# Machine-learning estimates for real and hypothetical materials (not first-principles results)

With ML-r2SCAN+rVV10 with HSE06 band edges, we obtain for Ag₂BaSnSe₄(001) [I222]/CaZn₂As₂(10-11) [P-3m1] a valence band offset Ev(Ag₂BaSnSe₄) − Ev(CaZn₂As₂) of -0.45 eV.
Calculations on a (015)-oriented surface of As₃Ce₁₂N₁₂P [Amm2, #38] with ML-DFT (r2SCAN) yield an ionisation energy of 3.64 eV.
Calculations on the PbZr₀.₇₅Ge₀.₂₅O₃/BiAl₀.₂₅Y₀.₇₅O₃ interface (substrate: PrScO₃(001)) with an ML model of a dielectric-dependent hybrid + spin-orbit coupling (remark: this method failed a lab check) yield a valence band offset Ev(PbZr₀.₇₅Ge₀.₂₅O₃) − Ev(BiAl₀.₂₅Y₀.₇₅O₃) of -0.25 eV.
With ML-DFT (r2SCAN), we obtain for Al₄CuRh [P4/mmm, #123] a ΔEf of -0.47 eV/atom.
With ML-DFT (r2SCAN), we obtain for a ScIn₃ contact on AlGaN₂(0001) an interfacial energy of 0.48 J m⁻².
Calculations on BiGe₄Hf₆Si₄Te [I4/mmm, #139] with ML-DFT (r2SCAN) yield a bulk elastic modulus of 112 GPa.
With ML-r2SCAN with hybrid band edges, we obtain for amorphous Ge0.8Al0.2O1.1 on InP (remark: a learned potential made the glass; this method failed a lab check) a conduction band offset Ec(Ge₀.₈Al₀.₂O₁.₁) − Ec(InP) of 1.67 eV.
With ML-DFT (r2SCAN), we obtain for the (017) surface of BaLa2MgO5 [Immm] (from the bulk band edges) an ionisation energy of 4.86 eV.
With ML-DFT (r2SCAN), we obtain for As₂S₄Zn [Fd-3m, #227] an αV/3 at 300 K of 14.3 ppm/°C.
With ML-DFT (r2SCAN), we obtain for BGa₂Pt₃ScSr [P-3m1, #164] a G of 36.7 GPa.
With ML-DFT (r2SCAN), we obtain for the (110) surface of WO3 [Pna21] (from the bulk band edges) an ionisation energy of 8.55 eV.
Calculations on Au₃Cs₂F₁₂Li [R-3, #148] with ML-DFT (r2SCAN) yield a ΔEf of -1.93 eV/atom.